# Surrogate-model predictions for materials that may not exist

According to ML-r2SCAN, Zn(SH)2·H2S in R3 has an optical permittivity ε_opt of 3.42.
According to ML-r2SCAN, AlGeTe3 in P-31m has an electronic contribution to the dielectric constant from r2SCAN of 10.3.
At the ML-r2SCAN and r2SCAN+rVV10 level, Y2H4Se in R-3m shows an optical permittivity ε_opt of 7.29.
At the ML-r2SCAN level, CaMg3Ag4B4F24 in P1 shows an optical permittivity ε_opt of 2.10.